Machine-learning estimates, not calculations

Within ML-estimated HSE06, the nearest-neighbour pair of an interstitial Ni atom and Cr at an interstitial site in baddeleyite (ZrO2) is found to have a complex binding energy with E_F at the host's own trapped hole's level of -1.33 eV.
Within estimated HSE06, Ni_C with a neighbouring V_C with charge 0 in SiC in F-43m (3C) is found to have a hopping barrier for long-range diffusion of 5.12 eV.
Within ML-HSE06, lanthanum on the hafnium site paired with an extra, interstitial carbon atom in HfZrO4 in Pc (an ordered alloy) (remark: shallow levels aren't counted) is found to have a -1/-3 thermodynamic level (from VBM) of 3.85 eV.
Within estimated HSE06, gallium substituting for zinc paired with a Sr_Zn substitution in wurtzite ZnO in P63mc is found to have a complex binding energy with E_F at the conduction band's bottom of 0.05 eV.
Sc_Cd bound to a nearest-neighbour Cd vacancy carrying total charge -1 in CdTe in F-43m (zinc-blende) was studied in surrogate r2SCAN, where its diffusion barrier equals 1.21 eV.
Sn on Ga's site next to interstitial vanadium (V, which isn't a vacancy) in zinc-blende GaAs in F-43m was studied in estimated HSE06, where its E_bind (energy cost of separating the pair) for neutral pair from neutral constituents equals 0.23 eV.
A single Nb atom replacing Sc directly beside the W_Sc substitutional defect in bixbyite Sc2O3 was studied in ML-predicted HSE06 (remark: shallow levels aren't counted), where its E(0/-1) − E_VBM equals 4.99 eV.
The first-neighbour pair formed by one Co atom in an interstitial position and In on the Ge sublattice in diamond-cubic Ge in Fd-3m was studied in estimated HSE06, where its binding energy of the neutral pair equals 1.13 eV.
Within ML-HSE06, the B_Si-P_Si pair in SiGe, ordered as zinc blende (the real alloy is random) is found to have an equilibrium binding energy at the valence band's top of 0.28 eV.
The Li-on-Si substitution in the first coordination shell of the Li interstitial in α-quartz SiO2 was studied in ML-predicted HSE06, where its reaction energy gain for Li_Si(+1) + Li_i(+1) → Li_Si–Li_i(+2) equals 0.15 eV.
Nb substituting for Hf adjacent to Be occupying one Hf site in monoclinic HfO2 was studied in ML-estimated HSE06, where its complex binding energy, Be_Hf(-2) + Nb_Hf(+1) → Be_Hf–Nb_Hf(-1) equals 0.78 eV.
Within ML-HSE06, the 1NN complex of an interstitial Cu atom with an interstitial O atom in silicon is found to have a binding energy evaluated at the valence band's top of 0.28 eV.